Machine-learning estimates, not calculations

{"formula": "monoclinic hafnium(IV) oxide", "case": "(Cd_{Hf} + Lu_{Hf}) complex", "xc": "ML-estimated HSE06", "binding energy of the complex (Cd_{Hf}^× + Lu_{Hf}^× → (Cd_{Hf}-Lu_{Hf})^×, positive means attraction) [eV]": 0.84}
{"formula": "4H-carborundum", "case": "(W_{Si} + N_{i}) complex", "xc": "ML-HSE06", "binding energy of the complex (neutral pair from neutral constituents, positive means attraction) [eV]": 1.81}